Surrogate-model predictions

Calculations on Y3TaO7(010) [C2221]/GdTaO4(001) [P2/c] with ML-estimated r2SCAN+rVV10 yield a work of interfacial separation of 1.7 J m-2.

With ML-estimated r2SCAN+rVV10, we obtain for Fm-3m La(111) on Pna21 CdP2(100) (remark: this method failed a lab check: work of separation) a work of interfacial separation of 1.75 J m-2.

With ML-estimated r2SCAN+rVV10, we obtain for MgB2(10-11) [P6/mmm]/NiSi(001) [Pnma] a work of interfacial separation of 2.65 J m-2.

Calculations on La(001) on OsO2(110) (rutile structure) with ML-estimated r2SCAN+rVV10 (remark: this method has passed no lab check, and failed one on pairs that react) yield a work of separation (WoS) of 4.59 J m-2.

Calculations on Ge(100) [Fd-3m]/K2SiF6(111) [Fm-3m] with ML-estimated r2SCAN+rVV10 yield a work of interfacial separation of 0.2 J m-2.

With ML-estimated r2SCAN+rVV10, we obtain for HgCdTe2(100) [P-4m2] [zincblende (110)]/ZnSe(110) [F-43m] a work of interfacial separation of 0.23 J m-2.

Calculations on Rh2P(111) [Fm-3m]/RuO2(101) [P42/mnm] with ML-estimated r2SCAN+rVV10 yield a work of interfacial separation of 1.82 J m-2.

With ML-estimated r2SCAN+rVV10, we obtain for Pb(111) deposited on B-terminated MoB2(0001) (rhombohedral MoB2 structure) (remark: this method has passed no lab check, and failed one on pairs that react) a work of separation (WoS) of 1.52 J m-2.

Calculations on W2C(010) [Pbcn]/MgTe2(110) [Pa-3] with ML-estimated r2SCAN+rVV10 (remark: this method failed a lab check: work of separation) yield a work of interfacial separation of 2.3 J m-2.

Calculations on SrMg2As2(0001) [P-3m1]/YI3(0001) [R-3] with ML-estimated r2SCAN+rVV10 yield a work of interfacial separation of 0.27 J m-2.

With ML-estimated r2SCAN+rVV10, we obtain for Re(0001) deposited on B-terminated VB2(0001) (aluminium diboride structure) (remark: this method has passed no lab check, and failed one on pairs that react) a work of separation (WoS) of 4.88 J m-2.

With ML-estimated r2SCAN+rVV10, we obtain for C2/m TiO(20-1) on I4/mmm Ba3In2O6(001) (remark: this method failed a lab check: work of separation) a work of interfacial separation of 1.63 J m-2.